compound & space group & functional & remark & result \\
\hline
VGdO$_{3}$ & Pc & ML-r2SCAN+U & - & effective mass of holes 6.4 m_0 \\
Sn$_{16}$NiCu$_{12}$Sr$_{3}$O$_{48}$ & Fmm2 & ML-DFT-HSE06 & - & estimated bandgap 2.89 eV \\
a-S-Ge-Si-Ga-Te (26 at.% Ge, 21 at.% Si, 12 at.% Ga and 5 at.% Te, balance S) & - & an ML model of a learned potential & - & ρ 3.38 g/cm3 \\
amorphous SiO$_{2}$/HfO$_{2}$ with a mixed-oxide dipole layer (75% Sr, 25% Ti) & - & ML-DFT-r2SCAN & a learned potential made the glass; this method failed a lab check; the HfO2 is largely crystalline & threshold voltage shift -0.921 V \\